Machine-learning estimates, not calculations

Calculations on cubic RbCaF3 (100) covered by hexagonal AuSn (0001) with surrogate r²SCAN+rVV10 (remark: this method failed a lab check: work of separation) yield a work of separation of 0.41 J/m².

Calculations on Cmcm TiSi2(001) on I41/amd Sn(101) with surrogate r²SCAN+rVV10 yield a work of separation of 1.47 J/m².

Calculations on Pt(001) on Sc-ended ScB2(0001) (aluminium diboride structure) with surrogate r²SCAN+rVV10 (remark: this method has passed no lab check, and failed one on pairs that react) yield a work of separation of 6.11 J/m².

With surrogate r²SCAN+rVV10, we obtain for marcasite-type OsSb2 (010) covered by cubic TbHg (110) (remark: this method failed a lab check: work of separation) a work of separation of 2.03 J/m².

With surrogate r²SCAN+rVV10, we obtain for Ni (111) on a bismite-type Bi2O3 (010) substrate (remark: this method failed a lab check: a work of adhesion's change between two substrates) a work of separation of 1.26 J/m².

Calculations on scheelite-type ZrGeO4 (001) covered by rhombohedral Pt2Te3 (0001) with surrogate r²SCAN+rVV10 (remark: this method failed a lab check: work of separation) yield a work of separation of 0.36 J/m².

With surrogate r²SCAN+rVV10, we obtain for fergusonite NdNbO4 (22-1) covered by antifluorite Na2O (111) a work of separation of 1 J/m².

Calculations on tetragonal Sr3Ti2O7 (001) covered by cubic LuPd (100) with surrogate r²SCAN+rVV10 (remark: this method failed a lab check: work of separation) yield a work of separation of 1.81 J/m².